These calculated values have been blurred a little, so none is exact.

For the S–Li complex (S_{O}–Li_{i}) in monoclinic Ga2O3, we find the approximate HSE06 binding energy Eb for neutral pair from neutral constituents (> 0 is attractive) to be 0.11 eV.
The table lists the approximate HSE06 binding energy Eb for neutral pair from neutral constituents (> 0 is attractive) for Hf on Al's site next to interstitial H in wurtzite AlN (P63mc) as 3.8 eV.
Result for the S–vacancy complex (SO–VSi) in α-quartz SiO2, approximate HSE06 level, binding energy Eb for neutral pair from neutral constituents (> 0 is attractive): about 6.8 eV.
For the Al–Sr complex (AlHf–SrHf) in ZrHfO4 (Pc, alloy with ordered site occupancy) (remark: the host may rearrange around Al_Hf–Sr_Hf(0)), the binding energy Eb for neutral pair from neutral constituents (> 0 is attractive) at the approximate HSE06 level of theory is about 0.84 eV.
Checked the approximate HSE06 binding energy Eb for neutral pair from neutral constituents (> 0 is attractive) for the O–O complex (O_{i}–O_{i}) in α-Al2O3 (R-3c) and got about 0.27 eV.
We consider the Al–As complex (AlSi–AsSi) in Si, for which the approximate HSE06 binding energy Eb for neutral pair from neutral constituents (> 0 is attractive) is 2.2 eV.
Method: approximate HSE06; property: binding energy Eb for neutral pair from neutral constituents (> 0 is attractive); structure: the Zr–Cu complex (Zr_{Si}–Cu_{i}) in alpha-quartz SiO2 (P3_221); value: 0.92 eV.
